Task: estimate the ML-r²SCAN+rVV10 result for Cs2Ga2Sb2Te6Se3 (space group P-1).
Answer: pressure coefficient of the band gap dE_g/dP -106 meV/GPa

Q: What does ML-r²SCAN+rVV10 give for Cs3InI4 (space group Cmmm)?
A: The pressure coefficient of the band gap dE_g/dP is -68 meV/GPa.